Surrogate-model predictions

Compound; Theory; Remark; Work of separation per unit area [J/m^2]
L10 NbIr(101)/cubic KZnF3(100) interface; ML-estimated r²SCAN+rVV10; this method failed a lab check: work of separation; 1.86
rhombohedral RbSmO2(10-14)/tetragonal CaO2(001) interface; ML-estimated r²SCAN+rVV10; -; 1.18
413 MAX phase AlTi4N3(0001)/tetragonal ZrH2(112) interface; ML-estimated r²SCAN+rVV10; -; 2.89
cubic Ti2C(100)/orthorhombic FeAl3Si2(001) interface; ML-estimated r²SCAN+rVV10; -; 3.61
rhombohedral HgIn(10-14)/trigonal SnS2(0001) interface; ML-estimated r²SCAN+rVV10; this method failed a lab check: work of separation; 0.5
Im-3m Ta(110) on I41/amd YSi2(001); ML-estimated r²SCAN+rVV10; -; 4.47
cubic YSe(100)/cubic MgAu(100) interface; ML-estimated r²SCAN+rVV10; -; 1.48
γ′-Cu3Al(001)/orthorhombic PdSi(101) interface; ML-estimated r²SCAN+rVV10; -; 2.92